The following values are all machine-learning estimates of the named functional's results, rather than calculations or measurements. Some random noise has been added.

Method: ML-r2SCAN meta-GGA; property: interfacial segregation energy (energy at the preferred interface site, taking the semiconductor interior as zero); structure: Nb at an interstitial site sitting between the TiAl2 film and the Si (001) surface (remark: an idealized interface); value: -1.8 eV.
Our ML-HSE06 hybrid DFT estimate of the binding energy (positive if they attract) (between neutral defects) for a pair made of an Al interstitial and an Ag-for-Ge substitution (Al_i–Ag_Ge) in zinc-blende SiGe (F-43m, ordered alloy phase) is about 2.87 eV.
The ML-r2SCAN meta-GGA bulk-to-interface transfer energy (dopant energy at the best interface site minus that in the semiconductor) for Pt5Ga3 on Si (001) with one Co atom in an interstitial position at the interface (remark: an idealized interface) is -1.47 eV.
Question: For Hf at a site normally held by Mo paired with Ca at a site normally held by Mo at nearest-neighbour distance in MoS2 monolayer (remark: all defects neutral), what is the pairwise binding energy in ML-HSE06 hybrid DFT? Answer: 0.47 eV.
The cumulative binding energy obtained with ML-HSE06 hybrid DFT for the vacancy-dopant cluster SnZn3V in diamond cubic elemental silicon (remark: all defects neutral) is 6.2 eV.
[ML-HSE06 hybrid DFT] The binding energy for one W atom adsorbed on the sheet immediately neighbouring a vacancy left by a missing W atom in WSe2 monolayer (remark: all defects neutral) is about 5.7 eV.
We consider Sr-ended SrHfO3 (010) (orthorhombic perovskite structure) coated with Mo (110), with O at an areal density of 12.0 nm^-2 at the boundary (remark: not checked against measurements), for which the ML-r2SCAN meta-GGA interfacial work of separation is 0.5 J/m².
For the Fe3Si (D03)/Si (111) interface with the Ga-on-Si substitution (remark: an idealized interface), the bulk-to-interface transfer energy (dopant energy at the best interface site minus that in the semiconductor) expected from ML-r2SCAN meta-GGA is -0.9 eV.
Using ML-r2SCAN meta-GGA, we find that the segregation energy per dopant atom for Sb on Ge (001) with Zn on a host lattice site at the interface (remark: an idealized interface) is about -2.1 eV.
The energy of segregation (dopant at the optimal interface site minus dopant in the semiconductor) for a substitutional B atom at the interface of Ge (001) with an overlayer of a-AlLaO3 (remark: an idealized interface; a learned potential made the glass), according to ML-r2SCAN meta-GGA, is -1.7 eV.
The ML-HSE06 hybrid DFT prediction for the pair binding energy (isolated defects minus complex) for neutral defects of interstitial Co next to interstitial Mo in diamond-cubic Ge (Fd-3m) is 1.4 eV.
For reference, the ML-HSE06 hybrid DFT complex binding energy (neutral defects, positive if bound) for the S_O-Bi_O complex in cubic Y2O3 is 0.4 eV.
ML-HSE06 hybrid DFT puts the binding energy (positive if they attract) (between neutral defects) for the complex formed by a Ga-for-La substitution and a Nb-for-La substitution in rhombohedral lanthanum aluminum oxide at 1.6 eV.
For a system consisting of the Al3Sc (111)-on-Ta2C (0001) (anti-CdI2 structure) interface carrying N at 4.6 atoms per nm² (remark: this method has passed no lab check, and failed one on pairs that react), the ML-r2SCAN+rVV10 relaxed work of separation (impurity left on the energetically preferred surface) is 3.27 J/m².
Checked the ML-HSE06 hybrid DFT binding energy (positive if they attract) (between neutral defects) for a beryllium-for-silicon substitution adjacent to a nitrogen-for-germanium substitution in zinc-blende SiGe (F-43m, No. 216, an ordered alloy) and got 1.8 eV.
What does ML-r2SCAN meta-GGA give for the relaxed film-substrate work of separation of Ta (110) deposited over 2.5 atoms of C per square nanometre on AlN (11-20) (wurtzite structure) (remark: not checked against measurements)? 2.03 J/m².
When an interstitial Al atom at the interface of Ge (111) with an overlayer of Ru (remark: an idealized interface) is treated with ML-r2SCAN meta-GGA, the interfacial segregation energy (energy at the preferred interface site, taking the semiconductor interior as zero) is -2.7 eV.
If ML-HSE06 hybrid DFT is used for interstitial Na next to interstitial Ti in ceria (CeO2) (Fm-3m), the resulting association energy (isolated defects minus complex) for neutral defects is 1.16 eV.
